Estimates from a network trained on simulations for possibly hypothetical materials (not simulated directly).

[ML-r²SCAN+rVV10] AsSbSe glass (atomic ratio As:Sb:Se = 17:44:39) (remark: a learned potential made the glass): formation energy = -0.1 eV/atom
[ML-RPBE] Ni7ScTe12(001) surface in P21212: adsorption energy of N by RPBE = 1.6 eV
[ML-r²SCAN with hybrid band edges] a-Al0.7Zr0.3O1.2N0.3/1L WSe2 heterojunction (remark: a learned potential made the glass; this method failed a lab check): electron barrier = 1.2 eV
[ML-r²SCAN+rVV10] Na2O7Pb2Sn2 in P-6m2: shear modulus = 37 GPa
[ML-r²SCAN+rVV10 with HSE06 band edges] orthorhombic CrB (010)/tetragonal HfO2 (100) Schottky contact (remark: this method failed a lab check): electron barrier = 2.3 eV
[ML-r²SCAN+rVV10 with HSE06 band edges] ordered Mg0.5Zn0.5Te0.5Se0.5 in R3m, substitutional Li impurity at the Mg site (remark: further charges may be stable): transition level above valence band (0/-1) = 0.2 eV
[an ML model of a dielectric-dependent hybrid+SOC] PbHfO3/CaSnO3 heterojunction, (001) orientation, at the in-plane lattice constant of SrTiO3 (remark: this method failed a lab check): electron barrier from the first layer into the second = 0.5 eV
[ML-r2SCAN] Sr2GeIn4Ga3 in P-4m2: plasma frequency = 4.6 eV
[ML-r2SCAN] Ir8Th3Y in R3m, neutral Y monovacancy, Y-rich conditions: defect formation energy = 3.1 eV
[ML-r2SCAN] CdS (000-1) covered by Zr: interface energy = -2.1 J/m²
[an ML model of a dielectric-dependent hybrid+SOC] β-Al0.5In0.25Ga1.25O3/β-(AlxGa1−x)2O3 (x = 0.375) heterojunction, (−201) orientation, at the in-plane lattice constant of β-Al0.25Ga1.75O3 (remark: this method failed a lab check): hole barrier from the first layer into the second = 0.3 eV
[an ML model of the study of a defect (r²SCAN, against HSE06's band edges)] CuLa3S7Si in P63, substitutional N impurity at the S site (remark: further charges may be stable): defect's formation energy in mid-gap, under the growth that favours it = 2.1 eV
[an ML model of a learned potential] TeS glass (atomic ratio Te:S = 43:57): density = 4.0 g/cm³
[ML-r2SCAN] CuGa3La2Pt4 in P-4m2: shear modulus = 22 GPa
[an ML model of a dielectric-dependent hybrid+SOC] LaGaxSc1−xO3 (x = 0.25)/SrSnO3 heterojunction, (001) orientation, at the in-plane lattice constant of LaIn0.5Lu0.5O3 (remark: this method failed a lab check): electron barrier from the first layer into the second = -2.9 eV
[ML-r2SCAN] ordered Hf0.25Ti0.75C in C2/m: shear modulus = 191 GPa